Machine-learning estimates, not calculations

LaSb(100) [Fm-3m] on CdTe(100) [F-43m]; ML-r2SCAN+rVV10 (remark: this method failed a lab check: work of separation); work of separation: 0.86 J/m²
Pm-3m YbIn(111) on Fm-3m TaN(100); ML-r2SCAN+rVV10; work of separation: 1.76 J/m²